Machine-learning estimates for real and hypothetical materials (not calculations):

Q: What does ML-r2SCAN with HSE06 band edges give for diamond (110) covered by ScNi2 (remark: this method failed a lab check)?
A: The Ec − EF at the interface is 4.17 eV.